Estimated by a model fitted to DFT

L12 VIr3(110) on a cubic ScPt(110) substrate was studied in ML-predicted r2SCAN+rVV10, where its ideal work of separation (W_sep) equals 4.32 J m-2. the WO2(111)/Cu3Au(111) interface was studied in ML-predicted r2SCAN+rVV10 (remark: this method has passed no lab check, and failed one on pairs that react), where its separation work equals 1.83 J m-2. the MgSiN2(100)/Pt(001) interface was studied in ML-predicted r2SCAN+rVV10 (remark: this method failed its lab check), where its separation work equals 2.51 J m-2. Within ML-predicted r2SCAN+rVV10, tetragonal Y2BiO2(001) on a B2 VTc(100) substrate is found to have an ideal work of separation (W_sep) of 2.84 J m-2. Within ML-predicted r2SCAN+rVV10, fcc Pb(100) on an InSe(0001) (P63/mmc) substrate (remark: this method failed a lab check: work of separation) is found to have an ideal work of separation (W_sep) of 0.36 J m-2. Within ML-predicted r2SCAN+rVV10, monoclinic TaSb2(20-1) on a tetragonal MgF2(100) substrate (remark: this method failed a lab check: work of separation) is found to have an ideal work of separation (W_sep) of 0.23 J m-2. Within ML-predicted r2SCAN+rVV10, Pnma CoB(001) on Pnma Nb2C(201) is found to have an ideal work of separation (W_sep) of 4.72 J m-2. Within ML-predicted r2SCAN+rVV10, hexagonal PtSb(10-10) on a cubic GaAs(100) substrate (remark: this method failed a lab check: work of separation) is found to have an ideal work of separation (W_sep) of 1.2 J m-2. η′-Cu6Sn5(110) on an orthorhombic VB(010) substrate was studied in ML-predicted r2SCAN+rVV10, where its ideal work of separation (W_sep) equals 3.59 J m-2. P4/mmm NbIr(110) on P-3m1 Ce2N2Se(01-11) was studied in ML-predicted r2SCAN+rVV10 (remark: this method failed a lab check: work of separation), where its ideal work of separation (W_sep) equals 2.74 J m-2. I41/amd Mo2N(100) on Pm-3m ThRh3(110) was studied in ML-predicted r2SCAN+rVV10, where its ideal work of separation (W_sep) equals 3.97 J m-2. bcc V(100) on a delafossite PtCoO2(11-20) substrate was studied in ML-predicted r2SCAN+rVV10, where its ideal work of separation (W_sep) equals 4.6 J m-2. Within ML-predicted r2SCAN+rVV10, P6/mmm MgB2(10-10) on R-3m CuRhO2(10-14) (remark: this method failed a lab check: work of separation) is found to have an ideal work of separation (W_sep) of 4.1 J m-2. hcp Os(10-11) on a C15 YRh2(100) substrate was studied in ML-predicted r2SCAN+rVV10, where its ideal work of separation (W_sep) equals 4.51 J m-2. Within ML-predicted r2SCAN+rVV10, trigonal Ta2C(0001) on a hexagonal Ba4Ta2O9(0001) substrate (remark: this method failed a lab check: work of separation) is found to have an ideal work of separation (W_sep) of 0.46 J m-2. pyrite-type CuS2(110) on a bcc Nb(110) substrate was studied in ML-predicted r2SCAN+rVV10, where its ideal work of separation (W_sep) equals 4.06 J m-2.